ML-r2SCAN gives a dilute Sb solute in Pt (Fm-3m) an enthalpy of dissolution of the solute from its elemental form of -0.57 eV. ML-r2SCAN predicts that amorphous Si61La20Ta19 oxynitride with 13% N (remark: a learned potential made the glass) has an energy of formation of -2.81 eV/atom. ML-r2SCAN predicts that monoclinic IrAsP (P21) has an average electron effective mass of 1.15 m₀. ML-HSE06 predicts that the monoclinic MnGeS4 (100) surface (C2/m) (from the bulk band edges) has an ionisation energy of 6.61 eV. ML-r2SCAN with HSE06 band edges gives a Mg contact on F-terminated diamond(110) (remark: this method failed a lab check) an electron Schottky barrier of 0.59 eV. ML-r2SCAN predicts that orthorhombic PbCa3Te4 (Pmmm) has an average electron effective mass of 0.268 m₀. ML-r2SCAN+rVV10 gives Cmcm ZrGe2(010) on Fm-3m Cu(110), fit 2 (remark: this method failed a lab check) an ideal work of separation (W_sep) of 2.95 J m-2. ML-HSE06+SOC predicts that the interface of InxGa1−xAs (x = 0.375) with Al0.5625Ga0.4375As0.375Sb0.625 grown on In0.875Ga0.125Sb(001) (remark: this method failed a lab check) has a valence band discontinuity ΔE_v (positive if higher in the first layer) of 0.05 eV. ML-r2SCAN predicts that a NbIr contact on Si(001) has an interfacial energy γ of 0.24 J m-2. ML-RPBE predicts that the (310) surface of Dy3Gd2Ru4 (C2/m) has a H adsorption energy (RPBE) of -0.90 eV. an ML model of a dielectric-dependent hybrid+SOC predicts that the interface of BiYO3 with BiLuO3 grown on SrTiO3(001) (remark: this method failed a lab check) has a valence band discontinuity ΔE_v (positive if higher in the first layer) of 0.04 eV. ML-r2SCAN gives the (01-18) surface of Fe3Co4Ir (R-3m) an E_vac − E_F of 4.94 eV. ML-r2SCAN with HSE06 band edges predicts that cobalt replacing copper in tetragonal CuKC2 (P42/mmc) (in the growth that favours it most) (remark: further charges may be stable) has a defect formation enthalpy with the Fermi energy at midgap of 1.46 eV. ML-HSE06 gives monoclinic Ag4LiNa3F8 (C2/m) an estimated energy band gap of 3.09 eV. ML-r2SCAN+rVV10 gives orthorhombic RhSmS3 (Pnma) (remark: 4f levels left out) an estimated energy band gap of 0.72 eV. ML-HSE06+SOC predicts that Zn0.6875Cd0.3125Se/Zn0.75Mg0.25S0.375Se0.625 on Zn0.875Cd0.125Se(001) (remark: this method failed a lab check) has a valence band discontinuity ΔE_v (positive if higher in the first layer) of 0.40 eV. an ML model of a learned potential predicts that melt-quenched amorphous Ge19S11Se36Te34 has a mass density of 4.45 g/cm^3. ML-r2SCAN gives trigonal Pa3Sc4CsN6O5 (P-3m1) an estimated energy band gap of 1.47 eV. ML-r2SCAN+U predicts that monoclinic CaCuLi2O4 (C2/c) has a hole effective mass m_p* of 3.7 m₀. ML-r2SCAN gives melt-quenched amorphous AlBOxNy (Al:B = 81:19, O:N = 75:25) (remark: a learned potential made the glass) a DC dielectric constant of 8.1. ML-r2SCAN gives HfRh2As (P63/mmc) a bulk modulus of 205 GPa. ML-r2SCAN gives tetragonal Pt2IrFe5 (I4/mmm) a plasma frequency of 5.20 eV. ML-r2SCAN gives a-SiO2/(Ca,Bi)O_x/a-HfO2 (Ca:Bi = 50:50 in the interlayer) (remark: a learned potential made the glass; this method failed a lab check; the HfO2 is largely crystalline) a V_t shift of -0.858 V. ML-r2SCAN gives monoclinic Au4Ga4AlNb3 (C2/m) a plasma frequency of 2.82 eV.